Surrogate-model predictions

ML-HSE06 run on 4H-SiC, single O atom replacing C in the first coordination shell of F on the C sublattice finished: energy released by the reaction F_C(+1) + O_C(+1) → F_C–O_C(+2) = 0.57 eV
surrogate HSE06 run on InGaZnO4 [P2/m], B on In's site next to Cd on Ga's site, an ordered alloy (remark: shallow levels aren't counted) finished: transition level above valence band (+1/0) = 0.38 eV
ML-HSE06 run on wurtzite GaN [P63mc], Sc_Ga-Se_N complex finished: binding energy (positive if they attract) (Fermi level at the valence band's top) = -0.03 eV
ML-predicted r2SCAN run on CdTe [F-43m], C migration by the vacancy mechanism, zinc-blende, on Te's site, paired with a vacancy of Te, charge -2 finished: energy barrier for diffusion (excluding formation) = 1.9 eV